Surrogate-model predictions for materials that may not exist

ML-DFT-r2SCAN gives Ag2CdGeS4 (Pmn21) an unsigned hydrostatic piezo coefficient dh of 0.67 pC/N. ML-DFT-PBEsol predicts that MgTi4Si3N2 (R-3m) has a Young's modulus E of 241 GPa.